Estimated by a model fitted to DFT

NbGe₂ (10-11) deposited on TiAl (101) was studied in estimated r²SCAN+rVV10, where its interface separation energy equals 3.08 J m⁻².
Within estimated r²SCAN+rVV10, AlP (110) deposited on ZnRh₂O₄ (111) is found to have an interface separation energy of 1.89 J m⁻².
Within estimated r²SCAN+rVV10, Pd₃Sn (100) deposited on YAg (110) is found to have an interface separation energy of 3.7 J m⁻².
Within estimated r²SCAN+rVV10, I4/mmm NbGa3(101) on Fm-3m ZrC(100) is found to have an interface separation energy of 2.23 J m⁻².
Im-3m V(110) on P6/mmm SrPd5(10-10) was studied in estimated r²SCAN+rVV10, where its interface separation energy equals 4.69 J m⁻².
LaSn₃ (111) deposited on KYS₂ (0001) was studied in estimated r²SCAN+rVV10 (remark: this method failed a lab check: work of separation), where its interface separation energy equals 0.23 J m⁻².
YP (100) deposited on ZnTe (110) was studied in estimated r²SCAN+rVV10 (remark: this method failed a lab check: work of separation), where its interface separation energy equals 0.4 J m⁻².
Within estimated r²SCAN+rVV10, WS₂ (0001) deposited on Mg₂V₂O₇ (001) is found to have an interface separation energy of 0.28 J m⁻².
Within estimated r²SCAN+rVV10, FePd (101) deposited on CaTi₂O₄ (001) is found to have an interface separation energy of 1.82 J m⁻².
Within estimated r²SCAN+rVV10, R-3m KSmS2(10-14) on F-43m ZnS(100) is found to have an interface separation energy of 0.67 J m⁻².
Within estimated r²SCAN+rVV10, FeAl₆ (100) deposited on TbNiSb (110) (remark: this method failed a lab check: work of separation) is found to have an interface separation energy of 2.15 J m⁻².
Within estimated r²SCAN+rVV10, Ta₂Se₃ (10-1) deposited on ZnSe (110) (remark: this method failed a lab check: work of separation) is found to have an interface separation energy of 0.31 J m⁻².
Within estimated r²SCAN+rVV10, TaN (10-10) [P-62m] deposited on NiO (100) (remark: this method failed a lab check: work of separation) is found to have an interface separation energy of 1.75 J m⁻².
P4/mmm TiAl(001) on I-42d CuGaSe2(103) was studied in estimated r²SCAN+rVV10 (remark: this method failed a lab check: work of separation), where its interface separation energy equals 3.32 J m⁻².
YF₃ (010) deposited on KCl (100) was studied in estimated r²SCAN+rVV10, where its interface separation energy equals 0.29 J m⁻².
GaAs (111)A deposited on LaOF (101) was studied in estimated r²SCAN+rVV10, where its interface separation energy equals 1.13 J m⁻².